{"compound": "Ca2LaAlS5", "space_group": "Cmc21", "method": "ML-r²SCAN+rVV10 and r²SCAN", "maximum piezoelectric strain constant in shear [pC/N]": 16.6}
{"compound": "Ag2MgSiTe2S2", "space_group": "Fmm2", "method": "ML-DFT (r2SCAN)", "maximum piezoelectric strain constant in shear [pC/N]": 13.1}
{"compound": "MgCdTe2P4", "space_group": "I-4", "method": "ML-r²SCAN+rVV10 and r²SCAN", "maximum piezoelectric strain constant in shear [pC/N]": 6.1}
{"compound": "Mg2In2PNO2", "space_group": "Pca21", "method": "ML-DFT (r2SCAN)", "maximum piezoelectric strain constant in shear [pC/N]": 14.8}
{"compound": "Rb2Be4Te5", "space_group": "P21", "method": "ML-r²SCAN+rVV10 and r²SCAN", "maximum piezoelectric strain constant in shear [pC/N]": 5.7}
{"compound": "Li2MnGeO4", "space_group": "Pmn21", "method": "ML-r²SCAN+U and HSE06", "maximum piezoelectric strain constant in shear [pC/N]": 14.3}
{"compound": "GeP2S6", "space_group": "R3", "method": "ML-r²SCAN+rVV10 and r²SCAN", "maximum piezoelectric strain constant in shear [pC/N]": 10.5}
{"compound": "KCaPO4", "space_group": "Pna21", "method": "ML-DFT (r2SCAN)", "maximum piezoelectric strain constant in shear [pC/N]": 9.2}